At the ML-r²SCAN with HSE06 band edges level, O on Zn's site in ZnBe3O4 (P-43m) (in the growth that favours it most) (remark: further charges may be stable) shows a defect formation energy E^f for a mid-gap Fermi level of 5.14 eV.
According to ML-r²SCAN with HSE06 band edges, a Bi self-interstitial in Bi6MoO12 (R-3, no. 148) (under the most favorable growth conditions for the defect) (remark: further charges may be stable) has a defect formation energy E^f for a mid-gap Fermi level of 1.60 eV.
At the ML model of the study of a defect (r²SCAN, against HSE06's band edges, with one trapped carrier's self-interaction removed) level, vanadium at the Zr position in ZrO2 (zirconia) (Pnma, no. 62) (remark: further charges may be stable) shows an energy of formation of the defect with the Fermi energy at the gap centre, in the growth limit that favours it of 1.42 eV.
At the ML model of the study of a defect (r²SCAN, against HSE06's band edges, with one trapped carrier's self-interaction removed) level, Si at the Ga position in GaGeO3 (P-31m, no. 162) (remark: further charges may be stable) shows an energy of formation of the defect with the Fermi energy at the gap centre, in the growth limit that favours it of 0.26 eV.
According to ML-r²SCAN with HSE06 band edges, Ti vacancy in Tl2Ti(BO3)2 (R-3m) (in the growth that favours it most) (remark: further charges may be stable) has a defect formation energy E^f for a mid-gap Fermi level of 2.82 eV.
According to an ML model of the study of a defect (r²SCAN+rVV10, against HSE06's band edges), B at the C position in C18F16 (P-1, no. 2) (remark: further charges may be stable) has an energy of formation of the defect with the Fermi energy at the gap centre, in the growth limit that favours it of 2.80 eV.
At the ML model of the study of a defect (r²SCAN+rVV10, against HSE06's band edges) level, an interstitial H atom in ordered Cd0.5Zn0.5Te (I-42d, no. 122) (remark: further charges may be stable) shows an energy of formation of the defect with the Fermi energy at the gap centre, in the growth limit that favours it of 2.12 eV.
At the ML-r²SCAN+rVV10 with HSE06 band edges level, a S-on-Sb antisite in Sb2S3 (antimony trisulfide) (Pnma, no. 62) (under the most favorable growth conditions for the defect) (remark: further charges may be stable) shows a defect formation energy E^f for a mid-gap Fermi level of 0.82 eV.
At the ML-r²SCAN with HSE06 band edges level, Mg at the Ga position in Ba2GaO3 (Cmc2_1, no. 36) (under the most favorable growth conditions for the defect) (remark: further charges may be stable) shows a defect formation energy E^f for a mid-gap Fermi level of 0.02 eV.
At the ML model of the study of a defect (r²SCAN, against HSE06's band edges) level, an interstitial H atom in Mg2ZnO3 (P-3m1, no. 164) (remark: further charges may be stable) shows an energy of formation of the defect with the Fermi energy at the gap centre, in the growth limit that favours it of 1.51 eV.
At the ML-r²SCAN with HSE06 band edges level, a vacancy on the Hg sublattice in Hg2CdBeS4 (I-42m, no. 121) (under the most favorable growth conditions for the defect) (remark: further charges may be stable) shows a defect formation energy E^f for a mid-gap Fermi level of 1.56 eV.
According to ML-r²SCAN+rVV10 with HSE06 band edges, Na at the Mg position in ordered MgBr0.5Cl1.5 (R-3m, no. 166) (under the most favorable growth conditions for the defect) (remark: further charges may be stable) has a defect formation energy E^f for a mid-gap Fermi level of 0.25 eV.